Surrogate-model predictions

ML-estimated r2SCAN+rVV10 run on tetragonal ZrSiSe (001)/orthorhombic ZnSiN₂ (100) (remark: this method failed a lab check: work of separation) finished: work of interfacial separation = 0.54 J/m^2
ML-estimated r2SCAN+rVV10 run on P4/mmm NbRu(110) on Pm-3m RuAl(110) finished: work of interfacial separation = 5.42 J/m^2
ML-estimated r2SCAN+rVV10 run on P-62m Pt2Ge(11-21) on Pm-3m VIr3(100) finished: work of interfacial separation = 4.69 J/m^2
ML-estimated r2SCAN+rVV10 run on P63/mmc Ti2GaN(0001) on I-42d AgInTe2(110) (remark: this method failed a lab check: work of separation) finished: work of interfacial separation = 2.54 J/m^2
ML-estimated r2SCAN+rVV10 run on trigonal Pr₂O₃ (0001)/monoclinic MgGeO₃ (111̄) finished: work of interfacial separation = 1.42 J/m^2
ML-estimated r2SCAN+rVV10 run on P63mc MoN(10-10) on Pnma IrGe(001) finished: work of interfacial separation = 2.74 J/m^2
ML-estimated r2SCAN+rVV10 run on 3C-Ag (100)/rhombohedral KHoS₂ (101̄4) (remark: this method failed a lab check: work of separation) finished: work of interfacial separation = 0.91 J/m^2
ML-estimated r2SCAN+rVV10 run on orthorhombic ScAlN₂ (010) [wurtzite (10-10)]/tetragonal ScPO₄ (110) finished: work of interfacial separation = 1.1 J/m^2
ML-estimated r2SCAN+rVV10 run on hexagonal FeSn (101̄0)/β-Co (100) finished: work of interfacial separation = 3.36 J/m^2
ML-estimated r2SCAN+rVV10 run on C49 ZrSi₂ (010)/tetragonal Ir₃Si (001) finished: work of interfacial separation = 6.08 J/m^2
ML-estimated r2SCAN+rVV10 run on NaCl-type HgPo (100)/rhombohedral RbNdO₂ (0001) (remark: this method failed a lab check: work of separation) finished: work of interfacial separation = 0.62 J/m^2
ML-estimated r2SCAN+rVV10 run on monoclinic Ni₃Sn₄ (201̄)/hexagonal Mg (101̄0) finished: work of interfacial separation = 1.79 J/m^2
ML-estimated r2SCAN+rVV10 run on mullite-type Bi₂Al₄O₉ (010)/orthorhombic perovskite NaMgF₃ (001) finished: work of interfacial separation = 0.32 J/m^2
ML-estimated r2SCAN+rVV10 run on monoclinic ScTaO₄ (110)/NaCl-type LiI (110) finished: work of interfacial separation = 0.52 J/m^2
ML-estimated r2SCAN+rVV10 run on Pnma HfSi(210) on P-31m SrSb2O6(10-12) (remark: this method failed a lab check: work of separation) finished: work of interfacial separation = 2.43 J/m^2
ML-estimated r2SCAN+rVV10 run on ζ-Fe2N-type W₂C (101)/monoclinic V₂O₅ (001) (remark: this method failed a lab check: work of separation) finished: work of interfacial separation = 3.48 J/m^2
ML-estimated r2SCAN+rVV10 run on tetragonal Ta₂Ni (110)/β-Co (100) finished: work of interfacial separation = 5.32 J/m^2
ML-estimated r2SCAN+rVV10 run on R-3m PtCoO2(0001) on Pnma BaCu2Se2(001) (remark: this method failed a lab check: work of separation) finished: work of interfacial separation = 3.28 J/m^2
ML-estimated r2SCAN+rVV10 run on tetragonal Nb₃B₂ (100)/cubic Mo₃Si (100) finished: work of interfacial separation = 4.6 J/m^2
ML-estimated r2SCAN+rVV10 run on face-centered cubic Pd (100)/orthorhombic PtSi (101) finished: work of interfacial separation = 3.65 J/m^2
ML-estimated r2SCAN+rVV10 run on cubic Ta₃Al₂C (100)/marcasite-type NiSb₂ (010) finished: work of interfacial separation = 2.46 J/m^2
ML-estimated r2SCAN+rVV10 run on Cu3Au-type NbIr₃ (110)/ReO3-type ScF₃ (110) (remark: this method failed a lab check: work of separation) finished: work of interfacial separation = 1.37 J/m^2
ML-estimated r2SCAN+rVV10 run on orthorhombic Ti₉Se₂ (100)/tetragonal TaAs (103) finished: work of interfacial separation = 3.81 J/m^2
ML-estimated r2SCAN+rVV10 run on P63/mmc Ho(10-10) on I4/mcm V5Si3(110) finished: work of interfacial separation = 3.58 J/m^2
ML-estimated r2SCAN+rVV10 run on cubic Ti₂C (100)/tetragonal Cu₂ZnSiTe₄ (001) (remark: this method failed a lab check: work of separation) finished: work of interfacial separation = 1.73 J/m^2
ML-estimated r2SCAN+rVV10 run on Au(111) on CaSnO3(001) (orthorhombic perovskite structure) (remark: this method failed a lab check: a work of adhesion's change between two substrates) finished: work of separation (WoS) = 0.97 J/m^2
ML-estimated r2SCAN+rVV10 run on C2/m CoGe(110) on R-3m RbSmO2(0001) (remark: this method failed a lab check: work of separation) finished: work of interfacial separation = 0.51 J/m^2
ML-estimated r2SCAN+rVV10 run on Pm-3m PbTiO3(100) on R-3m RbLaS2(10-14) finished: work of interfacial separation = 0.82 J/m^2
ML-estimated r2SCAN+rVV10 run on triclinic HfZrO₄ (101) [baddeleyite (-101)]/trigonal CaMg₂N₂ (101̄1) finished: work of interfacial separation = 1.72 J/m^2
ML-estimated r2SCAN+rVV10 run on monoclinic YNbO₄ (010)/orthorhombic Ag₂SO₄ (111) finished: work of interfacial separation = 0.63 J/m^2
ML-estimated r2SCAN+rVV10 run on Fm-3m Cu(110) on Fm-3m Rb2Se(110) (remark: this method failed a lab check: work of separation) finished: work of interfacial separation = 0.81 J/m^2
ML-estimated r2SCAN+rVV10 run on rhombohedral CaGa₂As₂ (101̄4)/orthorhombic BaCu₂S₂ (001) finished: work of interfacial separation = 1.38 J/m^2